| Formula | Symmetry | Functional | Formation energy [eV per atom] |
|---|---|---|---|
| K2ScP3 | P212121 | ML-r2SCAN+rVV10 | -0.82 |
| CuHg2AlS4 | Pm | ML-r2SCAN+rVV10 | -0.50 |